Estimates, from a fitted model

For each compound: ML-estimated band gap [eV]; ML-estimated average volume per atom [Å³ per atom]; ML-estimated high-frequency dielectric constant; ML-estimated Debye temperature θ_D [K]; ML-estimated Vickers hardness [GPa]
Sr2ZnO2I2 4.12 24.2 3.96 202 2.2
Mn$_{0.4}$Sb$_{0.6}$O$_{2}$ (P4$_{2}$/mnm, no. 136) 1.83 11.57 3.94 488 7.7
CoTlSe2 0.51 22.0 12.9 179 1.5
Mn$_{3}$Cu$_{3}$SeO$_{12}$ 1.33 10.68 5.8 469 7.6
Fe$_{0.54}$Tb$_{0.46}$VO$_{4}$ 1.87 13.16 4.54 431 6.8
AgCu$_{1.92}$Na$_{0.08}$NbSe$_{4}$ 2.09 24.3 6.1 200 2.3
NaSiLaO$_{4}$ (P2$_{1}$/c, no. 14) 6.66 13.09 3.18 466 6.5
NdGaS3 2.34 21.4 6.8 303 3.6
Cs$_{2}$Hg$_{1.2}$Pd$_{1.8}$Se$_{4}$ 1.61 30.2 6.1 126 1.2
Ca(PrS2)2 2.57 23.0 6.7 289 3.1
GaTa$_{4}$O$_{8}$ 0.44 12.10 8.1 391 13
EuNd$_{2}$Se$_{4}$ 1.47 26.7 8.2 222 2.4
Mn$_{0.8}$Zn$_{0.2}$GeN$_{2}$ (Pna2$_{1}$, no. 33) 2.64 12.12 5.4 533 11
AgBAs 1.08 15.64 12.6 295 5.0
La2Lu0.33Sb0.8Pr0.2S5 1.77 24.0 7.9 266 2.4
CuTi$_{2}$(AsO$_{5}$)$_{2}$ 2.67 12.23 3.79 458 6.5
AgAl$_{0.8}$Ga$_{0.2}$Te$_{2}$ 1.97 29.6 7.4 184 1.9
K$_{6}$Ta$_{2.59}$Nb$_{1.41}$S$_{25}$ 1.98 24.8 4.92 207 1.4
Nd0.25La0.75V2IO9 2.96 14.59 4.21 308 4.1
Ba0.2Sr1.8ZnWO6 3.65 12.68 4.24 364 7.9
PrNbO$_{4}$ (I4$_{1}$/amd, no. 141) 4.48 14.19 4.32 370 5.5
Ba$_{0.99}$Be$_{0.01}$HgGeSe$_{4}$ 2.45 29.5 6.3 168 1.7
Ca$_{0.99}$La$_{0.01}$SnO$_{3}$ 4.61 12.40 3.74 550 9
K0.92N0.08MgAs 1.20 26.1 6.2 292 2.5